Machine-learning estimates, not calculations

compound, theory, remark, result
film of monoclinic TaTe2 (20-1) on cubic YH2 (111), surrogate r2SCAN+rVV10, -, work of interfacial separation 1.35 J/m²
Al2O3 (01−12) (corundum structure)/Ca (001) interface, surrogate r2SCAN+rVV10, this method failed a lab check: a work of adhesion's change between two substrates, work of separation (WoS) 1.21 J/m²
film of hexagonal Ti2InN (0001) on cubic MgAu (111), surrogate r2SCAN+rVV10, -, work of interfacial separation 3.3 J/m²
film of hexagonal NbN (10-10) on spinel ZnRh2O4 (110), surrogate r2SCAN+rVV10, this method failed a lab check: work of separation, work of interfacial separation 1.95 J/m²
V-terminated VB2 (0001) (aluminium diboride type)/Fe (110) interface, surrogate r2SCAN+rVV10, "this method has passed no lab check, and failed one on pairs that react", work of separation (WoS) 5.61 J/m²
P4/nmm TaMoN(001) on F-43m ScAuSn(100), surrogate r2SCAN+rVV10, this method failed a lab check: work of separation, work of interfacial separation 1.2 J/m²
film of CuAu-type NbIr (100) on cubic BAs (110), surrogate r2SCAN+rVV10, this method failed a lab check: work of separation, work of interfacial separation 3.57 J/m²
Pm-3m Pd3Sn(100) on P4/nmm ZrS(001), surrogate r2SCAN+rVV10, -, work of interfacial separation 1.92 J/m²
film of cubic Sc3InN (110) on cubic InSb (110), surrogate r2SCAN+rVV10, this method failed a lab check: work of separation, work of interfacial separation 1.95 J/m²
Fdd2 Ag2O3(010) on P-3m1 HfS2(0001), surrogate r2SCAN+rVV10, -, work of interfacial separation 0.96 J/m²
film of hexagonal MoC (11-20) on trigonal Ag2BaS2 (0001), surrogate r2SCAN+rVV10, this method failed a lab check: work of separation, work of interfacial separation 1.63 J/m²
P4/mmm Sr2Nb5O9(001) on Fm-3m TiC(100), surrogate r2SCAN+rVV10, -, work of interfacial separation 2.71 J/m²
film of CrSi2-type NbGe2 (10-10) on tetragonal Mo3B2 (201), surrogate r2SCAN+rVV10, -, work of interfacial separation 3.5 J/m²
film of cubic VN (100) on Mn5Si3-type Y5Si3 (10-10), surrogate r2SCAN+rVV10, -, work of interfacial separation 2.29 J/m²
film of orthorhombic LaRh (001) on orthorhombic TcP3 (100), surrogate r2SCAN+rVV10, this method failed a lab check: work of separation, work of interfacial separation 2.56 J/m²
film of tetragonal W2B (101) on rhombohedral Ca2AsI (10-14), surrogate r2SCAN+rVV10, this method failed a lab check: work of separation, work of interfacial separation 1.67 J/m²
film of hexagonal ZrNi3 (0001) on trigonal Ge2As2Te5 (0001), surrogate r2SCAN+rVV10, this method failed a lab check: work of separation, work of interfacial separation 1.89 J/m²
film of hexagonal Zr (10-11) on tetragonal TiSb2 (110), surrogate r2SCAN+rVV10, -, work of interfacial separation 3.4 J/m²
Cmcm YSi(001) on Pna21 MgGeN2(100), surrogate r2SCAN+rVV10, this method failed a lab check: work of separation, work of interfacial separation 2.4 J/m²
film of cubic HfN (100) on orthorhombic LaScO3 (001), surrogate r2SCAN+rVV10, this method failed a lab check: work of separation, work of interfacial separation 2.26 J/m²
film of orthorhombic Cr3C2 (001) on cubic ZnTe (100), surrogate r2SCAN+rVV10, this method failed a lab check: work of separation, work of interfacial separation 1.86 J/m²
film of rhombohedral InF3 (01-12) on orthorhombic CsS (011), surrogate r2SCAN+rVV10, -, work of interfacial separation 0.53 J/m²
Pmn21 Ag3AsS4(110) on Pm-3m CsPbF3(100), surrogate r2SCAN+rVV10, -, work of interfacial separation 0.36 J/m²
Ag(001) on Ni2Si(101) (Co2Si structure), surrogate r2SCAN+rVV10, "this method has passed no lab check, and failed one on pairs that react", work of separation (WoS) 2.54 J/m²